# Machine-learning estimates for known or invented materials (not simulated directly)

| compound | symmetry | case | theory | remark | valence band maximum below the vacuum level [eV] |
|---|---|---|---|---|---|
| CaHg2O2 | #194 | (21-30) face | ML-r2SCAN | - | 4.99 |
| Sr2CoF6 | #136 | (110) face | ML-r2SCAN+U | - | 5.73 |
| ordered Zn10Al9.5In1.5As10S9 | #8 | (010) face | ML-r2SCAN | - | 4.98 |
| La3SbO7 | #63 | (101) face | ML-r2SCAN | - | 5.73 |
| ErLu3Cd2Se8 | #62 | (100) face | ML-r2SCAN | 4f levels left out | 5.99 |
| Y2MgSiO6 | #4 | (001) face | ML-r2SCAN+U | - | 5.85 |
| Ca3CdO4 | #59 | (012) face | ML-r2SCAN | - | 4.23 |
| Rb2KScF6 | #225 | (111) face | ML-r2SCAN | - | 6.20 |
| ZnMoO4 | P2/c | (010) surface | ML-r2SCAN+U+rVV10 | - | 7.48 |
| caesium selenate (Cs2SeO4) | #62 | (201) face | ML-r2SCAN | - | 5.91 |
| KLi2Sb | #141 | (111) face | ML-r2SCAN | - | 2.85 |
| lithium strontium orthophosphate (LiSrPO4) | #169 | (10-11) face | ML-r2SCAN | - | 5.19 |
| RbGdHgTe3 | #63 | (010) face | ML-r2SCAN+rVV10 | - | 3.24 |
| Li2BiSe3 | #2 | (112) face | ML-r2SCAN+rVV10 | - | 5.35 |
| K3BiS4 | #2 | (01-1) face | ML-r2SCAN | - | 4.65 |
| CuHgVS4 | #33 | (100) face | ML-r2SCAN | - | 5.77 |